Lu2SiO5(11-1) (space group #15) by ML-r²SCAN -> ionization potential 6.45 eV
NdYAl2O6(111) (space group #73) by ML-r²SCAN (remark: 4f levels left out) -> ionization potential 6.20 eV
KIO3(11-20) (space group #160) by ML-r²SCAN+rVV10 -> ionization potential 6.38 eV
La3NS3(210) (space group #62) by ML-r²SCAN -> ionization potential 4.69 eV